Machine-learning estimates for possibly hypothetical materials (not calculations).

* largely disordered CaW in contact with amorphous Al₂O₃: ML-DFT-r2SCAN (remark: a learned potential made the glass) unrelaxed work of separation 3.51 J m-2
* tetragonal Na12 Se8 Si3 Te4 [I4̄]: ML-DFT-r2SCAN static dielectric constant κ 9.2
* CuAu (101) coating on Al-terminated Ta₂AlC (0001) (211 MAX type): ML-r2SCAN+rVV10 (remark: this method failed a lab check) interfacial work of separation 3.29 J m-2
* Sc2Br2Cl [C2/m], (120) surface, from the bulk band edges: ML-r2SCAN+rVV10 IP 4.22 eV